Machine-learning estimates, not calculations

F-43m HoAuSn(110) on P63/mmc BN(0001) | ML-estimated r2SCAN+rVV10 | interface separation energy 0.35 J m⁻²